Approximate values from a learned model for known or invented materials (not first-principles results)

When Al0.9375Ga0.0625Sb/Hg0.1875Mg0.8125Se0.875Te0.125 on In0.25Ga0.75Sb(001) is calculated with ML-HSE06 + SOC (remark: this method failed a lab check), the electron barrier from the first layer into the second is -0.76 eV.

We ran ML-HSE06 + SOC on the Ga0.25Al0.75P/Al0.375Ga0.625As0.0625P0.9375 heterojunction on a (001) InP0.75Sb0.25 substrate (remark: this method failed a lab check) and found that its electron barrier from the first layer into the second is 0.02 eV.

We ran ML-HSE06 + SOC on the GaSb0.0625P0.9375/Al0.9375Ga0.0625As0.0625P0.9375 heterojunction on a (001) GaAs substrate (remark: this method failed a lab check) and found that its electron barrier from the first layer into the second is -0.34 eV.

We ran ML-HSE06 + SOC on the InSb0.125As0.875/In0.375Al0.625As0.25P0.75 heterojunction on a (001) InP substrate (remark: this method failed a lab check) and found that its electron barrier from the first layer into the second is 0.78 eV.

We ran ML-HSE06 + SOC on the AlP0.6875As0.3125/GaP heterojunction on a (001) InP substrate (remark: this method failed a lab check) and found that its electron barrier from the first layer into the second is 0.03 eV.

When Al0.0625Ga0.9375As0.5625Sb0.4375/In0.875Ga0.125P on InP(001) is calculated with ML-HSE06 + SOC (remark: this method failed a lab check), the electron barrier from the first layer into the second is -0.14 eV.

When the In0.4375Al0.4375Ga0.125P/Al0.625Ga0.375As0.5625Sb0.4375 heterojunction on a (001) GaAs substrate is calculated with ML-HSE06 + SOC (remark: this method failed a lab check), the electron barrier from the first layer into the second is 0.10 eV.

When the GaSb0.75P0.25/Al0.1875In0.8125P heterojunction on a (110) GaAs substrate is calculated with ML-HSE06 + SOC (remark: this method failed a lab check), the electron barrier from the first layer into the second is 0.11 eV.

When the In0.6875Ga0.3125As0.8125P0.1875/Mg0.5Zn0.5Se heterojunction on a (001) InP substrate is calculated with ML-HSE06 + SOC (remark: this method failed a lab check), the electron barrier from the first layer into the second is 0.84 eV.

When the Si0.78125Ge0.1875Sn0.03125/In0.0625Al0.9375As0.3125P0.6875 heterojunction on a (001) Si0.375Ge0.625 substrate is calculated with ML-HSE06 + SOC (remark: this method failed a lab check), the electron barrier from the first layer into the second is 0.13 eV.

When the CdTe0.6875S0.3125/GaSb0.8125As0.1875 heterojunction on a (001) InAs0.875P0.125 substrate is calculated with ML-HSE06 + SOC (remark: this method failed a lab check), the electron barrier from the first layer into the second is 0.14 eV.

We ran ML-HSE06 + SOC on the AlAs/Al0.125In0.875As heterojunction on a (001) GaAs substrate (remark: this method failed a lab check) and found that its electron barrier from the first layer into the second is -0.55 eV.

We ran ML-HSE06 + SOC on Hg0.1875Cd0.8125S/InAs on GaAs0.375P0.625(001) (remark: this method failed a lab check) and found that its electron barrier from the first layer into the second is 0.10 eV.

When the Ga0.4375Al0.5625As/Al0.5Ga0.5As0.8125P0.1875 heterojunction on a (001) GaAs substrate is calculated with ML-HSE06 + SOC (remark: this method failed a lab check), the electron barrier from the first layer into the second is -0.07 eV.

When the Ga0.1875Al0.8125Sb/Al0.3125In0.6875As heterojunction on a (110) GaSb substrate is calculated with ML-HSE06 + SOC (remark: this method failed a lab check), the electron barrier from the first layer into the second is -1.13 eV.

When the Si0.875Ge0.0625Sn0.0625/Ge0.8125Si0.1875 heterojunction on a (001) Si substrate is calculated with ML-HSE06 + SOC (remark: this method failed a lab check), the electron barrier from the first layer into the second is 0.31 eV.

When the Al0.0625In0.9375P/Al0.75In0.25As heterojunction on a (001) GaAs substrate is calculated with ML-HSE06 + SOC (remark: this method failed a lab check), the electron barrier from the first layer into the second is 0.29 eV.

When Zn0.5Cd0.5Se/In0.125Al0.875As0.6875P0.3125 on InP(001) is calculated with ML-HSE06 + SOC (remark: this method failed a lab check), the electron barrier from the first layer into the second is 0.44 eV.

We ran ML-HSE06 + SOC on In0.75Ga0.25As/In0.5Al0.5As on GaSb(001) (remark: this method failed a lab check) and found that its electron barrier from the first layer into the second is 0.62 eV.

When the Ga0.25Al0.75As/Mg0.9375Zn0.0625S heterojunction on a (001) GaAs substrate is calculated with ML-HSE06 + SOC (remark: this method failed a lab check), the electron barrier from the first layer into the second is 0.08 eV.

When the Ge0.65625Si0.34375/Ge0.90625Si0.09375 heterojunction on a (110) Ge substrate is calculated with ML-HSE06 + SOC (remark: this method failed a lab check), the electron barrier from the first layer into the second is 0.04 eV.

When the Hg0.625Zn0.375S0.8125Te0.1875/Zn0.0625Cd0.5Mg0.4375S heterojunction on a (110) Zn0.0625Cd0.9375S substrate is calculated with ML-HSE06 + SOC (remark: this method failed a lab check), the electron barrier from the first layer into the second is 0.96 eV.

When the In0.125Al0.6875Ga0.1875P0.625Sb0.375/In0.125Al0.875As0.625P0.375 heterojunction on a (001) GaAs substrate is calculated with ML-HSE06 + SOC (remark: this method failed a lab check), the electron barrier from the first layer into the second is -0.08 eV.

When the InP0.8125As0.1875/Cd0.6875Hg0.3125S heterojunction on a (001) InP substrate is calculated with ML-HSE06 + SOC (remark: this method failed a lab check), the electron barrier from the first layer into the second is -0.42 eV.